Estimated by a model fitted to DFT

hexagonal niobium diboride (10-11) deposited on hexagonal SrAs(10-10); surrogate r2SCAN+rVV10 (remark: this method failed a lab check: work of separation); ideal work of separation: 1.74 J/m^2
tetragonal indium(001) deposited on hexagonal La<sub>10</sub>Si<sub>8</sub>O<sub>3</sub>(10-10); surrogate r2SCAN+rVV10; ideal work of separation: 1.6 J/m^2
orthorhombic AuSn<sub>4</sub>(010) deposited on monoclinic Ag<sub>2</sub>SiS<sub>3</sub>(001); surrogate r2SCAN+rVV10 (remark: this method failed a lab check: work of separation); ideal work of separation: 0.46 J/m^2
cubic YPt<sub>3</sub>(100) deposited on cubic zinc chromite (100); surrogate r2SCAN+rVV10 (remark: this method failed a lab check: work of separation); ideal work of separation: 2.71 J/m^2
trigonal Sb<sub>2</sub>Te(0001) deposited on tetragonal dysprosium oxytelluride (102); surrogate r2SCAN+rVV10 (remark: this method failed a lab check: work of separation); ideal work of separation: 0.31 J/m^2
cubic AuZn(100) deposited on cubic YMg(110); surrogate r2SCAN+rVV10; ideal work of separation: 3.18 J/m^2
orthorhombic tantalum monoboride (001) deposited on hexagonal ruthenium(0001); surrogate r2SCAN+rVV10; ideal work of separation: 5.12 J/m^2
Pm-3m TiRu(110) on I-42d CuAlS2(110); surrogate r2SCAN+rVV10 (remark: this method failed a lab check: work of separation); ideal work of separation: 2.28 J/m^2